ML estimates for real and hypothetical materials (not simulated directly).

## monolayer MoS2 on Pd(100)
ML-r2SCAN+rVV10 with HSE06 band edges results
remark: this method failed a lab check
E_c − E_F at the interface: 0.94 eV